Calculated results with some random noise added

crystal, space group, case, method, remark, result
α-Al2O3, R-3c, nearest-neighbor pair of a titanium atom occupying an aluminum site and lanthanum replacing an aluminum atom, approximate HSE06, -, complex binding energy for total charge 0 0.38 eV
4H-SiC, -, F on C's site next to a vacancy of C, approximate HSE06, -, binding energy of the pair in charge state +2 0.83 eV
HfO2, Pca21, Ta in place of one Hf atom beside a C atom occupying an O site, approximate HSE06, some electrons of C_O–Ta_Hf(-5) may be the host's own; C_O–Ta_Hf(-5) may not be converged; some electrons of Ta_Hf(-3) may be the host's own, binding energy of the complex formed via C_O(-2) + Ta_Hf(-3) → C_O–Ta_Hf(-5) -0.33 eV
"crystalline InGaZnO4, with Ga and Zn ordered in rows", -, complex of substitutional Mg on the Zn sublattice and Si substituting for Ga, approximate HSE06, -, binding energy for all-neutral constituents -0.08 eV
w-AlN, -, Zr on the Al sublattice immediately neighbouring a single Y atom replacing Al, approximate HSE06, -, Fermi-level-dependent binding energy at the conduction band's bottom 0.82 eV
2H-MoS2, P63/mmc, single N atom replacing S paired with a single Re atom replacing Mo at nearest-neighbour distance, approximate HSE06, the donor level of Re_Mo is probably too deep, fixed-charge binding energy (q = 0) 0.36 eV
β-Ga2O3, C2/m, Cl_O-F_O complex, approximate HSE06, -, neutral complex dissociation energy -0.42 eV
alpha-quartz GeO2, P3121, fluorine at an oxygen site next to yttrium on the germanium site, approximate HSE06, the host may rearrange around F_O–Y_Ge(+2); Y_Ge can rearrange into a lower defect; the host may rearrange around Y_Ge(+2); a lower state of Y_Ge(+2) may be missing, binding energy with the Fermi level at the host's own trapped hole's level 0.15 eV
monoclinic ZrO2, -, substitutional C on the O site with a single F interstitial as its nearest neighbour, approximate HSE06, C_O–F_i can rearrange into a lower defect; F_i can rearrange into a lower defect, binding energy with the Fermi level at the conduction band's bottom -0.28 eV
2H-WS2, -, Ta-on-W substitution and a vacant W site side by side, approximate HSE06, -, binding energy (positive if they attract) (between neutral defects) -0.29 eV
wurtzite GaN, P63mc, Fe replacing a Ga atom next to Si replacing a Ga atom, approximate HSE06, -, charge-neutral pair binding energy 0.72 eV
"Hf0.5Zr0.5O2 in hafnia's polar orthorhombic form, with Hf and Zr in alternate (001) planes", -, W on the Hf sublattice and one C atom in place of a host O atom on neighbouring sites, approximate HSE06, -, pair binding energy at total charge -2 0.41 eV